ML-r2SCAN predicts that HfZrIr2Bi2 (Pm) has an estimated bandgap energy of 0.31 eV. ML-r2SCAN predicts that CeMg2H6 (I4/mmm) has an estimated bandgap energy of 0.00 eV.